Learned estimates of DFT results for known or invented materials:

LaSe in contact with α-Ga2O3(0001)
functional: ML-r²SCAN
interfacial energy σ: -2.36 J/m^2

Ag2Pd3N8 [C2/m]
functional: ML-r²SCAN
remark: without LO-TO splitting
highest phonon wavenumber at q = 0 (without LO–TO splitting): 1730 cm^-1

KNa2BN2 [I4/mmm]
functional: ML-r²SCAN
me*: 0.42 m₀

CaThTa2O8 [C2]
functional: ML-r²SCAN
K0: 140 GPa

Ba5Sr5V6O25 [P21/m]
functional: ML-r²SCAN
G: 32.4 GPa

Ba2NiRhGeO3 [P4/nmm]
functional: ML-r2SCAN+rVV10
estimated band gap Eg: 0.00 eV

Zn2Ag9Bi [P4/mmm]
functional: ML-r²SCAN
G: 21.2 GPa

Mn2Cu5IrAu2 [P4/mmm]
functional: ML-r²SCAN
G: 54 GPa